Formula	Space group	Functional	Effective hole mass [m0]
Fr2SiF6	Fm-3m	ML-r²SCAN+rVV10	15.7
CaMoN3	C2/m	ML-r2SCAN	2.05